Task: estimate the ML-PBEsol result for Ti3BiCS (Pmmm).
Answer: bulk modulus 109 GPa